Machine-learning estimates (not simulated directly).

ML-r2SCAN+rVV10 with HSE06 band edges gives Cu3Au(111) bonded to tetragonal zirconia-structured ZrO2(101) a ΦBn of 1.75 eV.
ML-r2SCAN+rVV10 with HSE06 band edges predicts that Au(001) on TiO2-ended SrTiO3(001) (cubic perovskite structure) has a ΦBn of 0.68 eV.
ML-r2SCAN+rVV10 with HSE06 band edges gives Ni(111) bonded to TeO2(101) a ΦBn of 1.76 eV.
ML-r2SCAN+rVV10 with HSE06 band edges gives NiAl(110) bonded to MgGa2O4(001) a ΦBn of 1.26 eV.
ML-r2SCAN+rVV10 with HSE06 band edges gives CuZn(110) on YVO4(100) (zircon structure) a ΦBn of 0.36 eV.
ML-r2SCAN+rVV10 with HSE06 band edges gives Zr(0001) bonded to corundum-structured In2O3(11−20) a ΦBn of -0.60 eV.
ML-r2SCAN+rVV10 with HSE06 band edges gives Pt(111) bonded to rutile-structured SiO2(110) a ΦBn of 4.14 eV.
ML-r2SCAN+rVV10 with HSE06 band edges predicts that Au(001) bonded to ZnGa2O4(001) has a ΦBn of 1.55 eV.
ML-r2SCAN+rVV10 with HSE06 band edges predicts that Ni(001) bonded to PbWO4(001) has a ΦBn of 1.57 eV.
ML-r2SCAN+rVV10 with HSE06 band edges predicts that Na(110) bonded to GaPO4(01−12) has a ΦBn of 1.69 eV.
ML-r2SCAN+rVV10 with HSE06 band edges gives Pd(001) bonded to CdF2(110) a ΦBn of 1.24 eV.
ML-r2SCAN+rVV10 with HSE06 band edges predicts that CuAu(101) on Na2O(111) (antifluorite structure) has a ΦBn of 2.60 eV.